Rough figures, taken from calculations and perturbed at random

θ-Al2O3, substitutional N on the O site paired with Mg on the Al sublattice at nearest-neighbour distance by approximate HSE06 -> binding energy of the pair in charge state 0 0.39 eV
polar orthorhombic HfO2, Ti on Hf's site next to Zr on Hf's site by approximate HSE06 -> pair binding energy at total charge -1 0.09 eV